Within ML-r²SCAN+rVV10, amorphous Ge11Te52S37 (remark: a learned potential made the glass) is found to have an energy of formation ΔEf of 0.00 eV per atom.
a-Cu₆₈In₁₃W₅Y₁₄ was studied in ML-r2SCAN meta-GGA (remark: a learned potential made the glass), where its energy of formation ΔEf equals -0.01 eV per atom.
non-crystalline SnO₂-ZnO-MgO (39 mol% ZnO and 15 mol% MgO, balance SnO₂) was studied in ML-r²SCAN+rVV10 (remark: a learned potential made the glass), where its energy of formation ΔEf equals -1.85 eV per atom.
non-crystalline P₂O₅-SrO-B₂O₃ (39.6 mol% P₂O₅ and 4.3 mol% B₂O₃, balance SrO) was studied in ML-r²SCAN+rVV10 (remark: a learned potential made the glass), where its energy of formation ΔEf equals -2.82 eV per atom.
non-crystalline Zn₀.₈₄Ge₀.₁₆O₁.₁₆ was studied in ML-r²SCAN+rVV10 (remark: a learned potential made the glass), where its energy of formation ΔEf equals -1.60 eV per atom.
Within ML-r²SCAN+rVV10, amorphous Se75Al18B7 oxide (remark: a learned potential made the glass) is found to have an energy of formation ΔEf of -1.47 eV per atom.
non-crystalline ZnO-HfO₂-In₂O₃ (39.3 mol% HfO₂ and 9.3 mol% In₂O₃, balance ZnO) was studied in ML-r²SCAN+rVV10 (remark: a learned potential made the glass), where its energy of formation ΔEf equals -2.51 eV per atom.
non-crystalline GeO₂-PbO (40 mol% PbO, balance GeO₂) was studied in ML-r²SCAN+rVV10 (remark: a learned potential made the glass), where its energy of formation ΔEf equals -1.63 eV per atom.
non-crystalline SiO₂-MgO-Al₂O₃ (24.9 mol% MgO and 3.6 mol% Al₂O₃, balance SiO₂) was studied in ML-r²SCAN+rVV10 (remark: a learned potential made the glass), where its energy of formation ΔEf equals -2.98 eV per atom.
non-crystalline S₁₂Si₂₃Te₆₅ was studied in ML-r²SCAN+rVV10 (remark: a learned potential made the glass), where its energy of formation ΔEf equals -0.08 eV per atom.
Within ML-r²SCAN+rVV10, non-crystalline Si₀.₄₂N₀.₅₈ (density 2.712 g/cm³) (remark: a learned potential made the glass) is found to have an energy of formation ΔEf of -1.00 eV per atom.
Within ML-r²SCAN+rVV10, non-crystalline TiO₂-SiO₂-La₂O₃ (36.9 mol% SiO₂ and 2.6 mol% La₂O₃, balance TiO₂) (remark: a learned potential made the glass) is found to have an energy of formation ΔEf of -3.19 eV per atom.
Within ML-r²SCAN+rVV10, non-crystalline As₅Se₉₁Te₄ (remark: a learned potential made the glass) is found to have an energy of formation ΔEf of 0.09 eV per atom.
non-crystalline SiO₂-HfO₂-B₂O₃-P₂O₅ (33.7 mol% HfO₂, 12.7 mol% B₂O₃ and 7.8 mol% P₂O₅, balance SiO₂) was studied in ML-r²SCAN+rVV10 (remark: a learned potential made the glass), where its energy of formation ΔEf equals -3.00 eV per atom.
Within ML-r²SCAN+rVV10, non-crystalline Si₀.₇₃Hf₀.₂₇OxNy (N/(N+O) = 0.47) (remark: a learned potential made the glass) is found to have an energy of formation ΔEf of -2.17 eV per atom.
Within ML-r²SCAN+rVV10, non-crystalline As₅₃Se₄₇ (remark: a learned potential made the glass) is found to have an energy of formation ΔEf of 0.01 eV per atom.
non-crystalline Hf₀.₇₈Si₀.₂₂OxNy (N/(N+O) = 0.27) was studied in ML-r²SCAN+rVV10 (remark: a learned potential made the glass), where its energy of formation ΔEf equals -2.97 eV per atom.
amorphous Ti64Mg36 oxide was studied in ML-r²SCAN+rVV10 (remark: a learned potential made the glass), where its energy of formation ΔEf equals -3.23 eV per atom.
non-crystalline B₀.₇₄H₀.₁₆Si₀.₁ (density 1.875 g/cm³) was studied in ML-r²SCAN+rVV10 (remark: a learned potential made the glass), where its energy of formation ΔEf equals 0.20 eV per atom.
Within ML-r2SCAN meta-GGA, a-C₃₁Co₆₁Nb₈ (remark: a learned potential made the glass) is found to have an energy of formation ΔEf of 0.23 eV per atom.
Within ML-r²SCAN+rVV10, non-crystalline Y₂O₃-Sc₂O₃-ZrO₂-GeO₂ (31.4 mol% Sc₂O₃, 18.2 mol% ZrO₂ and 16.5 mol% GeO₂, balance Y₂O₃) (remark: a learned potential made the glass) is found to have an energy of formation ΔEf of -3.60 eV per atom.
Within ML-r2SCAN meta-GGA, a-Co₇₃Fe₁₃Hf₁₄ (remark: a learned potential made the glass) is found to have an energy of formation ΔEf of -0.02 eV per atom.
non-crystalline As₂₉La₂₂Te₄₉ was studied in ML-r²SCAN+rVV10 (remark: a learned potential made the glass), where its energy of formation ΔEf equals -0.57 eV per atom.
non-crystalline As₂₉S₅₄Te₁₇ was studied in ML-r²SCAN+rVV10 (remark: a learned potential made the glass), where its energy of formation ΔEf equals 0.00 eV per atom.